Rough figures, taken from calculations and perturbed at random.

This section concerns an oxygen–scandium divacancy (V_{O}–V_{Sc}) in C-type Sc2O3 (remark: the host may rearrange around v_O–v_Sc(+2)), whose binding energy (energy released on pairing) for (V_{O}–V_{Sc})^{2+} from V_{O}^{2+} + V_{Sc}^{0} in approximate PBE0 is 1.49 eV.
Applied to Sc on Hf's site next to Sr on Hf's site in monoclinic HfO2 (P21/c) (remark: the host may rearrange around Sc_Hf–Sr_Hf(0); the host may rearrange around Sr_Hf(+1)), approximate r²SCAN gives the binding energy (energy released on pairing) for (Sc_{Hf}–Sr_{Hf})^{0} from Sc_{Hf}^{-} + Sr_{Hf}^{+} as about 0.85 eV.
For the scandium–copper complex (Sc_{Hf}–Cu_{i}) in m-HfO2, the binding energy (energy released on pairing) for (Sc_{Hf}–Cu_{i})^{2-} from Sc_{Hf}^{-} + Cu_{i}^{-} at the approximate HSE level of theory is about 0.36 eV.
Estimated binding energy (energy released on pairing) for (B_{C}–N_{C})^{+} from B_{C}^{0} + N_{C}^{+} for the boron–nitrogen complex (B_{C}–N_{C}) in beta-SiC (approximate r²SCAN): about -0.1 eV.
For the zinc–fluorine complex (Zn_{Si}–F_{i}) in diamond cubic Si, approximate r²SCAN gives the binding energy (energy released on pairing) for (Zn_{Si}–F_{i})^{-} from Zn_{Si}^{2-} + F_{i}^{+} as 1.2 eV.
